# Approximate values from a learned model for known or invented materials (not first-principles results)

We ran ML-r²SCAN on the (0001) surface of HfZrN (P-3m1) and found that its work function φ is 4.48 eV.

We ran ML-r²SCAN on the (111) face of BaPt6Si4 (P1, triclinic) and found that its work function φ is 3.83 eV.

When the (210) face of Y2Cu2Zn (P4/mbm, tetragonal) is calculated with ML-r2SCAN+rVV10, the work function φ is 3.51 eV.

When the (01-15) face of Sc3Nb4Si4C2 (R3m, rhombohedral) is calculated with ML-r²SCAN, the work function φ is 3.82 eV.